Estimates, from a fitted model

# ML-estimated Debye θ [K]; ML-estimated Young's modulus [gigapascals]; ML-estimated heat of formation [eV/atom]; ML-estimated atomic volume [Å³]; ML-estimated thermal expansion coefficient [ppm/K]
NiGeSe: 340, 142, -0.39, 16.24, 12.7
TbCrGe3: 280, 141, -0.48, 17.86, 13.9
IBi2: 120, 29.8, -0.18, 38.1, 19.2
LaSi12Os4: 490, 268, -0.43, 15.00, 8.0
Pr4S3O4: 320, 106, -3.1, 18.99, 11.2
Zr2Ni0.64Fe0.36: 230, 77, -0.30, 18.74, 12.0
SiW: 490, 372, -0.24, 13.92, 7.0
Rh0.9Ru0.1: 460, 369, 0.00, 13.76, 8.4
Zr0.82Ti0.18Tl2: 190, 90, -0.16, 23.0, 17.3
LuCdNi4: 310, 166, -0.36, 14.18, 12.5
Ti0.39Mn2.61: 450, 193, -0.14, 12.79, 15.8
Ti5Fe3: 470, 172, -0.22, 14.42, 10.6
AlPt3S4: 270, 104, -0.67, 17.99, 7.0
YNi7.8Al4.2 (I4/mmm): 450, 200, -0.55, 13.09, 12.1
SbAgSn: 150, 37.2, -0.03, 24.8, 19.8
LaSb12Pt4: 220, 100, -0.52, 25.0, 11.2
Li0.88Ta3O1.4N2.6: 390, 320, -1.7, 10.66, 8.6
LaSn12Ru4: 260, 121, -0.29, 22.1, 12.3
Pr2MgCu2: 190, 42.4, -0.21, 23.7, 16.3
AlInNi2: 340, 147, -0.43, 13.56, 15.0
Ce0.01Ho0.99Br3: 140, 23.2, -2.2, 34.4, 21.3
LaPtO: 260, 118, -2.5, 18.52, 11.9
BaCo2: 170, 42.9, 0.14, 20.5, 14.9
Cd1.9Mn0.1Os2O7 (Fd-3m): 420, 177, -1.3, 12.05, 3.9